TeP5 [P-1]
functional: ML-hybrid DFT (HSE06)
predicted band gap: 1.06 eV

SnPtLu [F-43m], (111) facet
functional: ML-DFT (LDA)
surface energy γ: 1.41 J/m2

Rh2La3B2N3 [I4/mmm], neutral nitrogen vacancy, in the nitrogen-rich limit
functional: ML-DFT (r2SCAN)
formation energy: 2.64 eV

LiB13C2 [Imma], carbon vacancy
functional: ML-DD-RSH-CAM
remark: further charges may be stable
E(0/-1) - E_VBM: 1.42 eV

SrWO4(101)/BeO(10-10) interface
functional: ML-r²SCAN+rVV10
remark: this method failed a lab check
separation work: 0.75 J/m2

W3BeNi3 [Cmcm], (114) surface
functional: ML-DFT (r2SCAN)
surface energy γ: 2.99 J/m2

TiBaTe3 [Pnma], (100) facet, from the bulk band edges
functional: ML-hybrid DFT (HSE06)
IP: 4.95 eV

Ba4H7K3O12P2 [P-1]
functional: ML-r²SCAN+rVV10
mh*: 15.7 m_e